Task: estimate the ML-DFT (r2SCAN) result for Mo2IrC3 [C2/m].
Answer: formation energy 0.04 eV atom⁻¹